Estimates for ideal, clean interfaces

estimated r²SCAN+rVV10 gives cubic Al(110) deposited on cubic Mg2Sn(111) (remark: this method failed a lab check: work of separation) a work per unit area to separate the interface into two free surfaces of 1.1 J m-2.
estimated r²SCAN+rVV10 gives cubic LaSb(100) deposited on rhombohedral CdCl2(0001) (remark: this method failed a lab check: work of separation) a work per unit area to separate the interface into two free surfaces of 0.2 J m-2.
estimated r²SCAN+rVV10 gives Pm-3m TiRu(100) on R-3m KLaTe2(01-12) (remark: this method failed a lab check: work of separation) a work per unit area to separate the interface into two free surfaces of 1.5 J m-2.
estimated r²SCAN+rVV10 predicts that Pnma NaMgF3(101) on Pa-3 SrN2O6(100) has a work per unit area to separate the interface into two free surfaces of 0.7 J m-2.
estimated r²SCAN+rVV10 predicts that I4/mcm Mo2B(211) on Fm-3m Ir(111) has a work per unit area to separate the interface into two free surfaces of 5.7 J m-2.
estimated r²SCAN+rVV10 predicts that cubic CoSi2(111) deposited on cubic FeNi3(111) has a work per unit area to separate the interface into two free surfaces of 4 J m-2.
estimated r²SCAN+rVV10 predicts that Pm-3m HoTl(111) on P63/mmc Ti(10-10) has a work per unit area to separate the interface into two free surfaces of 2.9 J m-2.
estimated r²SCAN+rVV10 predicts that Pm-3m TbZn(100) on Pnma GeS(001) (remark: this method failed a lab check: work of separation) has a work per unit area to separate the interface into two free surfaces of 3.5 J m-2.
estimated r²SCAN+rVV10 predicts that P-31m Ta2N(10-10) on I4/m Ti5Te4(110) has a work per unit area to separate the interface into two free surfaces of 1.9 J m-2.
estimated r²SCAN+rVV10 predicts that rhombohedral CuInO2(11-20) deposited on orthorhombic AlGaN2(010) [wurtzite (10-10)] has a work per unit area to separate the interface into two free surfaces of 1.4 J m-2.
estimated r²SCAN+rVV10 gives cubic Ag(100) deposited on rhombohedral SrSn2As2(0001) a work per unit area to separate the interface into two free surfaces of 1 J m-2.
estimated r²SCAN+rVV10 gives orthorhombic Pt3Ge2(001) deposited on orthorhombic Y4C5(010) a work per unit area to separate the interface into two free surfaces of 2.3 J m-2.
estimated r²SCAN+rVV10 predicts that P-6m2 MoP(10-10) on P63mc GaN(10-10) (remark: this method failed a lab check: work of separation) has a work per unit area to separate the interface into two free surfaces of 1.8 J m-2.
estimated r²SCAN+rVV10 predicts that tetragonal PaAs2(001) deposited on tetragonal Ba4As2O(001) (remark: this method failed a lab check: work of separation) has a work per unit area to separate the interface into two free surfaces of 0.6 J m-2.
estimated r²SCAN+rVV10 predicts that Pm-3m LuPd(100) on Fm-3m Cs2PbCl6(100) (remark: this method failed a lab check: work of separation) has a work per unit area to separate the interface into two free surfaces of 1.7 J m-2.
estimated r²SCAN+rVV10 gives monoclinic Ta2O5(100) deposited on tetragonal ScPO4(110) a work per unit area to separate the interface into two free surfaces of 1.1 J m-2.